Q: What does ML-r²SCAN+U+rVV10 give for F6MoO2Sn in Amm2?
A: The heat of formation is -2.43 eV/atom.

Q: What does ML-r²SCAN give for Ga4Ni2Y3 in C2/m?
A: The heat of formation is -0.69 eV/atom.

Q: What does ML-r²SCAN give for CsCo3CuO8 in P-3m1?
A: The heat of formation is -1.10 eV/atom.

Task: estimate the ML-r²SCAN result for Ca3Ga2PtZn3 in P-3m1.
Answer: heat of formation -0.53 eV/atom

Task: estimate the ML-r²SCAN+rVV10 result for NaTcH2Cl8 in C2/m.
Answer: heat of formation -0.99 eV/atom

Task: estimate the ML-r²SCAN+rVV10 result for AgAs2KSi in Cmme.
Answer: heat of formation -0.31 eV/atom

Q: What does ML-r²SCAN give for AsCuSe in Pmn21?
A: The heat of formation is -0.11 eV/atom.

Task: estimate the ML-r²SCAN result for GeO6S6Si4Zr in Cm.
Answer: heat of formation -1.91 eV/atom